Surrogate-model predictions

zircon-type HfSiO4, Cl substituting for O complexed with K substituting for Hf; surrogate HSE06 (remark: shallow levels aren't counted); (-/2-) double acceptor level above the valence band 1.7 eV
cubic Sc2O3 (#206), N substituting for O complexed with an interstitial Ni atom; ML-predicted HSE06 (remark: shallow levels aren't counted); (2+/+) double donor level above the valence band 1.47 eV
zincblende GaAs (#216), Cl substituting for As complexed with an interstitial Mn atom; ML-estimated HSE06 (remark: shallow levels aren't counted); (+/0) donor level above the valence band 1 eV
CaF2 (#225), Ag substituting for Ca complexed with an interstitial Cu atom; ML-estimated HSE06 (remark: shallow levels aren't counted); (-/2-) double acceptor level above the valence band 8.18 eV
diamond cubic Si (#227), substitutional Pd complexed with an interstitial Fe atom; ML-predicted HSE06 (remark: shallow levels aren't counted); (0/-) acceptor level above the valence band 0.95 eV
2H-WSe2, Si substituting for W complexed with an interstitial N atom; surrogate HSE06 (remark: shallow levels aren't counted); (+/0) donor level above the valence band 0.01 eV
monoclinic ZrO2 (P21/c), Nb on Zr's site next to Re on Zr's site; ML-HSE06 (remark: shallow levels aren't counted); (4+/3+) transition level above the valence band 2.07 eV
polar orthorhombic HfO2 (#29), As substituting for Hf complexed with an O monovacancy; ML-estimated HSE06 (remark: shallow levels aren't counted); (3-/4-) transition level above the valence band 5.57 eV
A-type La2O3, C substituting for La complexed with Mn substituting for La; ML-HSE06 (remark: shallow levels aren't counted); (2+/+) double donor level above the valence band 1.59 eV
θ-Al2O3 (#12), B substituting for Al complexed with Mg substituting for Al; ML-predicted HSE06 (remark: shallow levels aren't counted); (0/-) acceptor level above the valence band 1.27 eV
rhombohedral LaAlO3 (R-3c), Ca on La's site next to N on O's site; ML-HSE06 (remark: shallow levels aren't counted); (-/2-) double acceptor level above the valence band 2.21 eV
ZnGaInO4 (#10), Hf substituting for In complexed with S substituting for O, modeled as an ordered alloy; surrogate HSE06 (remark: shallow levels aren't counted); (5+/3+) transition level above the valence band 0.3 eV